{"compound": "interface of Hg0.25Cd0.6875Mg0.0625Se0.4375Te0.5625 with MgS0.125Se0.3125Te0.5625 grown on GaSb(110)", "method": "ML-HSE06 + spin-orbit coupling", "remark": "this method failed a lab check", "CBM of MgS0.125Se0.3125Te0.5625 relative to Hg0.25Cd0.6875Mg0.0625Se0.4375Te0.5625 [eV]": 1.3}
{"compound": "interface of In0.3125Al0.6875As with CdTe grown on InAs(110)", "method": "ML-HSE06 + spin-orbit coupling", "remark": "this method failed a lab check", "CBM of CdTe relative to In0.3125Al0.6875As [eV]": 0.4}